{"compound": "Pt3Os on top of HfO2, with 7 O/nm² at the interface", "method": "ML-DFT (r2SCAN)", "remark": "a learned potential made the glass", "unrelaxed interfacial separation energy per unit area [J m-2]": 2.14}
{"compound": "triclinic C6H5N2Cl", "space_group": "P-1", "method": "ML-hybrid DFT (HSE06)", "predicted bandgap energy [eV]": 3.77}
{"compound": "TiN (001)/LaOBr (001) (matlockite type) stack", "method": "ML-r2SCAN+rVV10 with HSE06 band edges", "electron barrier height [eV]": 0.48}
{"compound": "C6H16FeN2O6P2", "space_group": "P-1", "method": "ML-DFT (r2SCAN)", "static dielectric constant": 4.78}
{"compound": "Nb2In6Te3S9", "space_group": "P1", "method": "ML-evGW0", "predicted bandgap energy [eV]": 1.03}
{"compound": "orthorhombic Hf6IrGa2", "space_group": "Cmcm", "system": "(100) surface plane", "method": "ML-DFT (r2SCAN)", "surface energy σ [J m-2]": 1.99}
{"compound": "orthorhombic HoBiSe3", "space_group": "Pnma", "method": "ML-r2SCAN+rVV10", "effective mass of electrons [mₑ]": 0.55}
{"compound": "NaCl (110)/TiAlN2 (110) [rock salt (100)] stack", "method": "ML-r2SCAN+rVV10", "remark": "this method failed a lab check", "W_sep [J m-2]": 0.55}